Estimates for ideal, clean interfaces

[ML-estimated r2SCAN+rVV10] film of Im-3m Ta(100) on Fm-3m Rh(100): work of separation = 5.58 J m⁻²
[ML-estimated r2SCAN+rVV10] film of I4/m Ta4N5(001) on P2_1/c Ag2SiS3(001) (remark: this method failed a lab check: work of separation): work of separation = 1.03 J m⁻²
[ML-estimated r2SCAN+rVV10] Pm-3n V3Sn(100) on C2/c LiTa3O8(010) (remark: this method failed a lab check: work of separation): work of separation = 2.14 J m⁻²
[ML-estimated r2SCAN+rVV10] P4/mmm CoPt(001) on Cmc21 HfGeTe4(010) (remark: this method failed a lab check: work of separation): work of separation = 2.06 J m⁻²
[ML-estimated r2SCAN+rVV10] film of Cmcm VB(111) on Pm-3m LiTl(100): work of separation = 2.02 J m⁻²
[ML-estimated r2SCAN+rVV10] film of Pm-3m RuAl(111) on P-3m1 PtSe2(0001): work of separation = 1.9 J m⁻²
[ML-estimated r2SCAN+rVV10] Ni(001) on BeAl2O4(100) (olivine structure) (remark: this method failed a lab check: a work of adhesion's change between two substrates): work of separation = 1.85 J m⁻²
[ML-estimated r2SCAN+rVV10] film of Pm-3m TiRu(100) on Fm-3m LiF(100) (remark: this method failed a lab check: work of separation): work of separation = 0.56 J m⁻²
[ML-estimated r2SCAN+rVV10] P63/mmc NiSb(0001) on P63/mmc Co(0001): work of separation = 3.43 J m⁻²
[ML-estimated r2SCAN+rVV10] film of Im-3m Nb(110) on P4/mmm TaRu(101): work of separation = 4.63 J m⁻²
[ML-estimated r2SCAN+rVV10] Fm-3m Ir(110) on P63mc InN(10-10) (remark: this method failed a lab check: work of separation): work of separation = 2.92 J m⁻²
[ML-estimated r2SCAN+rVV10] Li(110) on Ta-ended Ta2AlC(0001) (211 MAX structure) (remark: this method has passed no lab check, and failed one on pairs that react): work of separation = 2.31 J m⁻²
[ML-estimated r2SCAN+rVV10] film of P6_3/mmc CrSb(10-10) on P-3m1 SrMg2As2(10-11) (remark: this method failed a lab check: work of separation): work of separation = 0.44 J m⁻²
[ML-estimated r2SCAN+rVV10] film of Cmcm ZrGe2(010) on Fm-3m HoAs(100): work of separation = 1.58 J m⁻²
[ML-estimated r2SCAN+rVV10] P6/mmm YCu5(10-10) on Pmn21 WTe2(001): work of separation = 1.31 J m⁻²
[ML-estimated r2SCAN+rVV10] film of Fm-3m Pd(100) on Fm-3m Co2FeAl(111): work of separation = 3.84 J m⁻²